None of the values below was calculated or measured; each is a machine-learned estimate of what the named method would yield. Some random noise has been added.

ML-estimated HSE06 | the nearest-neighbour configuration of a single Cr atom replacing Ti and substitutional Si on the O site in TiO2 (I41/amd) (remark: all defects neutral) | defect-defect binding energy | about 0.4 eV
Next is MgO containing Br substituting for O and one H atom in an interstitial position as nearest neighbours, where ML-estimated HSE06 puts the pair dissociation energy (energy needed to split the neutral pair into isolated neutral defects) at 0.1 eV.
Result for the H interstitial and the Cd-on-Zn substitution side by side in wurtzite ZnO, ML-estimated HSE06 level, neutral-state binding energy: 1.39 eV.
If ML-estimated HSE06 is used for a pair of adjacent defects in fluorite CeO2 comprising interstitial Zr and a single H atom replacing O (remark: all defects neutral), the resulting binding energy is 1.4 eV.
